Q: What does ML-r2SCAN give for Al3ZnCu2 (P4/mmm)?
A: The hydrostatic bulk modulus is 110 GPa.

Task: estimate the ML-r2SCAN+rVV10 result for orthorhombic Ag2InLaS4 (No. 31).
Answer: hydrostatic bulk modulus 54 GPa

Q: What does ML-r2SCAN+rVV10 give for orthorhombic K6Na3Ag3Se2S4 (No. 72)?
A: The hydrostatic bulk modulus is 28 GPa.

Q: What does ML-r2SCAN give for InCu2Ga5 (Immm)?
A: The hydrostatic bulk modulus is 75 GPa.

Q: What does ML-r2SCAN give for rhombohedral Sn3(PO4)F3 (No. 146)?
A: The hydrostatic bulk modulus is 15 GPa.

Task: estimate the ML-r2SCAN result for rhombohedral Th8BSe3S4 (No. 166).
Answer: hydrostatic bulk modulus 101 GPa

Task: estimate the ML-r2SCAN result for tetragonal Ti4Nb2Al3In5Pd2 (No. 123).
Answer: hydrostatic bulk modulus 119 GPa

Q: What does ML-r2SCAN give for hexagonal Ni6BSn2 (No. 189)?
A: The hydrostatic bulk modulus is 179 GPa.

Task: estimate the ML-r2SCAN result for monoclinic Sr2WO5 (No. 14).
Answer: hydrostatic bulk modulus 97 GPa

Q: What does ML-r2SCAN give for hexagonal BiZrZn (No. 194)?
A: The hydrostatic bulk modulus is 88 GPa.

Task: estimate the ML-r2SCAN result for tetragonal Ba4CuIn3 (No. 123).
Answer: hydrostatic bulk modulus 25 GPa

Q: What does ML-r2SCAN give for hexagonal CaRh7As2 (No. 187)?
A: The hydrostatic bulk modulus is 189 GPa.

Q: What does ML-r2SCAN give for tetragonal Mn3CrGa4Pt8 (No. 115)?
A: The hydrostatic bulk modulus is 187 GPa.

Task: estimate the ML-r2SCAN result for cubic Nb6NiIr (No. 200).
Answer: hydrostatic bulk modulus 214 GPa

Task: estimate the ML-r2SCAN result for rhombohedral Sr2MgSbO6 (No. 148).
Answer: hydrostatic bulk modulus 127 GPa

Q: What does ML-r2SCAN give for monoclinic BaYInO4 (No. 14)?
A: The hydrostatic bulk modulus is 121 GPa.

Task: estimate the ML-r2SCAN result for Bi2CoMg3 (R-3m).
Answer: hydrostatic bulk modulus 49 GPa

Q: What does ML-r2SCAN+U give for CoTi(PO4)2 (P21/m)?
A: The hydrostatic bulk modulus is 54 GPa.

Task: estimate the ML-r2SCAN result for tetragonal La6Al3GeP2Ru6 (No. 139).
Answer: hydrostatic bulk modulus 86 GPa

Q: What does ML-r2SCAN give for hexagonal Sr4Mg3Cd8Ga6 (No. 189)?
A: The hydrostatic bulk modulus is 46 GPa.

Q: What does ML-r2SCAN+U give for Ba2MgB6O12 (R-3)?
A: The hydrostatic bulk modulus is 56 GPa.

Q: What does ML-r2SCAN give for orthorhombic SnSi5 (No. 44)?
A: The hydrostatic bulk modulus is 81 GPa.

Q: What does ML-r2SCAN give for monoclinic BiRh4S8 (No. 12)?
A: The hydrostatic bulk modulus is 99 GPa.

Task: estimate the ML-r2SCAN result for orthorhombic Sc3Ge4 (No. 63).
Answer: hydrostatic bulk modulus 89 GPa